Q: What does ML-DFT (r2SCAN) give for a NbRh contact to AlGaAs2(001)?
A: The interface energy is 0.63 J/m².